Output of a DFT surrogate for possibly hypothetical materials (not calculations)

Crystal; Space group; Theory; L* value
cobalt nickel carbide (Co2Ni9C); P4/mmm; ML-r²SCAN; 84.4